Within ML-r²SCAN+rVV10 shifted to the HSE06 gap, orthorhombic Ba$_5$As$_2$OTe (#36) is found to have a long-wavelength birefringence of 0.084.
trigonal BaAlAsO$_6$ (#149) (T = 300 K) was studied in ML-r2SCAN meta-GGA, where its phonon frequency below which 90% of the heat is carried equals 247 1/cm.
Within ML-r²SCAN with spin–orbit coupling, H25C29SeN7 (P63mc) is found to have a spin-splitting coefficient α$_{CB}$ of 0.0369 eV Å.
tetragonal CrNi$_6$Pd (#139) was studied in ML-r2SCAN meta-GGA, where its ε″ (interband, 2 eV) equals 24.9.